Sr2Te3IrAu3 [No. 162]; ML-DFT-r2SCAN; plasma frequency ωp: 2.06 eV
P6PdPt [R-3m], (02-21) surface; an ML model of the study of adsorption in HSE06 (starting from r2SCAN's structures); HSE06 adsorption energy of F: -0.56 eV
InAsP (P fraction 0.5625)–Al0.75Ga0.25As0.8125Sb0.1875 heterointerface on a (001) InAs0.0625P0.9375 substrate; ML-HSE06 with spin–orbit coupling (remark: this method failed a lab check); valence band step from Al0.75Ga0.25As0.8125Sb0.1875 to InAs0.4375P0.5625: -0.10 eV
zinc-blende MgTe, substitutional N impurity at the Te site; ML-DFT-HSE06 (remark: further charges may be stable); acceptor ionization energy (−/0): 0.48 eV
Tm6Zr5Sc2N11 [No. 164]; ML-PBEsol with spin–orbit coupling; resistivity ρ at 300 K: 34.4 μΩ·cm
Na4SeS [P4/mmm], S on Na's site, in the growth that favours it most; ML-r2SCAN with HSE06 band edges (remark: further charges may be stable); formation energy (EF = Eg/2): 1.92 eV
Be(0001) on LaPO4(010) (monazite structure); ML-r2SCAN+rVV10 with HSE06 band edges; n-type SBH: 3.83 eV
N2FeSi [No. 225]; ML-DFT-r2SCAN; orientation-averaged linear expansion coefficient α(300 K): 6.2 ×10⁻⁶ K⁻¹
ordered Hg0.2Mg0.8S [No. 160]; ML-HSE06 with spin-orbit coupling where it matters, averaged at 300 K, over all directions; HSE06 mean hole effective mass mh*: 1.17 m_0
non-crystalline Sn-In-Ga-Zn-O (cation ratio Sn:In:Ga:Zn = 51:29:13:7); ML-DFT-r2SCAN (remark: a learned potential made the glass); DC dielectric constant: 14.8
amorphous Nb57Sc39Fe4 oxide; ML-DFT-r2SCAN (remark: a learned potential made the glass); DC dielectric constant: 22.8
Ag2CuPO4 [No. 9]; ML-r2SCAN, with HSE06's ε∞; εs: 9.9
Ga2Te3 [Cc], Te on Ga's site; ML-DFT-HSE06 (remark: further charges may be stable); acceptor ionization energy (−/0): 0.45 eV
rhombohedral AlF3 (10-14)/anti-Ruddlesden-Popper Ca4P2O (001) interface, coincidence cell 2; ML-r2SCAN+rVV10 with HSE06 band edges; valence band step from Ca4P2O to AlF3: -7.03 eV
Sc2PdGe3 [No. 8], (201) face; ML-DFT-r2SCAN; surface energy per unit area: 0.98 J m⁻²
Y7Ti12Ni19P3 [Pmmm]; ML-DFT-PBEsol; resistivity ρ at 300 K: 105 μΩ·cm
amorphous iron-boron-carbon (77 at.% Fe, 17 at.% B and 6 at.% C); ML-DFT-r2SCAN (remark: a learned potential made the glass); energy of formation ΔEf: 0.08 eV per atom
Y6Mg2Ge3S7 [R-3m]; ML-DFT-r2SCAN; orientation-averaged linear expansion coefficient α(300 K): 10.8 ×10⁻⁶ K⁻¹
Ag (111) on top of ZnAl2O4 (001); ML-r2SCAN+rVV10 (remark: this method failed a lab check); ideal work of separation (W_sep): 0.71 J m⁻²
Pt2Ga3 [No. 62]; ML-DFT-r2SCAN; shear modulus μ: 52 GPa
ErAu on β-Ga2O3(001); ML-r2SCAN with HSE06 band edges (remark: this method failed a lab check; 4f levels left out); n-type SBH: -0.14 eV
SnSeO4 [Cc], O vacancy; ML-DFT-HSE06 (remark: further charges may be stable); transition level ε(0/+) measured from the VBM: 1.93 eV
Nb4As3Se [No. 187]; ML-DFT-PBEsol; shear modulus μ: 103 GPa
NaNpMo2O8 [No. 82], (110) face; ML-r2SCAN+U; surface energy per unit area: 0.66 J m⁻²
Ge–SiGe (Ge fraction 0.6875) heterointerface on a (001) Si0.375Ge0.625 substrate; ML-HSE06 with spin–orbit coupling (remark: this method failed a lab check); valence band step from Si0.3125Ge0.6875 to Ge: 0.33 eV
CoGa(BO3)2 [No. 148]; ML-DFT-HSE06; electronic dielectric constant: 4.09
non-crystalline Sn-Ge-Zn-O (cation ratio Sn:Ge:Zn = 61:28:11); ML-r2SCAN with HSE06's shift (remark: a learned potential made the glass; this method failed a lab check); estimated Tauc band gap: 2.51 eV
Ba0.5Sr0.5TiO3/KTaO3 on BaHf0.25Ti0.75O3(001); an ML model of a dielectric-dependent hybrid with spin–orbit coupling (remark: this method failed a lab check); conduction band step from Ba0.5Sr0.5TiO3 to KTaO3: 0.15 eV
hexagonal NbB2 (10-11)/trigonal SrZn2P2 (0001) stack; ML-r2SCAN+rVV10 (remark: this method failed a lab check); separation work: 1.30 J m⁻²
SrRuPdGe2 [No. 119]; ML-DFT-r2SCAN; estimated energy band gap: 0.00 eV
TaPd9Ga2 [No. 123], (001) face; ML-DFT-PBEsol; surface energy per unit area: 1.70 J m⁻²
amorphous Ge10Si18S34Te38; an ML model of a learned potential; density: 3.52 g cm⁻³